# Neural-network predictions for materials that may not exist

- Pu2LaRb3S6 (C2/m, no. 12): ML-r2SCAN+rVV10 conduction-band effective mass 20 m_e
- Rb2AsF5 (Cmcm, no. 63): ML-r2SCAN conduction-band effective mass 1.8 m_e
- TlSbO3 (R-3): ML-r2SCAN+rVV10 conduction-band effective mass 1.1 m_e
- Au3K5Rb2O2 (I4/mmm, no. 139): ML-r2SCAN conduction-band effective mass 0.4 m_e
- Ge2MoAs2O12 (P-4m2, no. 115): ML-r2SCAN conduction-band effective mass 2.8 m_e
- V2Sn2O7 (C2/c, no. 15): ML-r2SCAN+U conduction-band effective mass 3 m_e
- PaGa2I8 (C2/m, no. 12): ML-r2SCAN+rVV10 conduction-band effective mass 4 m_e
- Ga2CdGeAs4 (Pmn21, no. 31): ML-HSE06 with spin-orbit coupling where it matters, over all directions conduction-band effective mass 0.06 m_e